Estimated by a model fitted to DFT

Within ML-estimated r2SCAN, arsenic hopping between interstitial positions in 3C-CSi (net charge 0) is found to have a migration barrier of 1.66 eV.
Within ML-estimated r2SCAN, Sc migration by the vacancy mechanism in Ta in Im-3m (bcc, on Ta's site, paired with a vacancy of Ta) is found to have a migration barrier of 0.85 eV.